Estimates for ideal, clean interfaces

Crystal, Functional, Remark, Work of separation [J/m²]
PtSn (10-10) [P63/mmc]/LuS (100) [Fm-3m] interface, ML-estimated r2SCAN+rVV10, -, 1.65
P63mc MoN(11-20) on I4/mcm Pt3Ge(101), ML-estimated r2SCAN+rVV10, -, 3.21
TbNiSb (110) [F-43m]/Ta2O5 (110) [C2/c] interface, ML-estimated r2SCAN+rVV10, -, 1.72
SiC (110) [F-43m]/MnS (100) [Fm-3m] interface, ML-estimated r2SCAN+rVV10, -, 1.23
Na (110) [Im-3m]/HfS3 (001) [P21/m] interface, ML-estimated r2SCAN+rVV10, this method failed a lab check: work of separation, 1.24
Tl2PtCl6 (110) [Fm-3m]/LuN (100) [Fm-3m] interface, ML-estimated r2SCAN+rVV10, -, 0.65
Ta2Si (112) [I4/mcm]/MgBe2N2 (0001) [P-3m1] interface, ML-estimated r2SCAN+rVV10, this method failed a lab check: work of separation, 1.8
Au (100) [Fm-3m]/LaZn5 (0001) [P6/mmm] interface, ML-estimated r2SCAN+rVV10, -, 2.99
Pd2B (101) [Pnnm]/BaTiO3 (11-20) [R3m] interface, ML-estimated r2SCAN+rVV10, this method failed a lab check: work of separation, 1.07
CrO2 (100) [P42/mnm]/CdSnAs2 (110) [I-42d] interface, ML-estimated r2SCAN+rVV10, this method failed a lab check: work of separation, 1.13
PrHg (110) [Pm-3m]/HoHg (110) [Pm-3m] interface, ML-estimated r2SCAN+rVV10, -, 2.16
Li(110) on CaWO4(001) (scheelite structure), ML-estimated r2SCAN+rVV10, this method failed a lab check: a work of adhesion's change between two substrates, 1.01
Fm-3m CoSi2(110) on I4/mmm In(001), ML-estimated r2SCAN+rVV10, -, 1.8
Mo2C (101) [Pbcn]/Ni3Sn4 (20-1) [C2/m] interface, ML-estimated r2SCAN+rVV10, -, 2.94
Fm-3m Co(110) on P6/mmm TiB2(10-11), ML-estimated r2SCAN+rVV10, -, 3.98
NaI (110) [Fm-3m]/CdTe (110) [F-43m] interface, ML-estimated r2SCAN+rVV10, -, 0.46